Machine-learning estimates, not calculations

Within ML-predicted r2SCAN+rVV10, Ru(0001)/PdSi(011) (MnP structure) (remark: this method has passed no lab check, and failed one on pairs that react) is found to have a work of separation of 3.87 J/m².